Estimates for ideal, clean interfaces

1. RbHoSe2(11-20) on a RbTmS2(0001) substrate: estimated r²SCAN+rVV10 work of separation (WoS) 0.3 J m⁻²
2. hexagonal BN(0001) on an AgCoO2(0001) substrate: estimated r²SCAN+rVV10 work of separation (WoS) 0.4 J m⁻²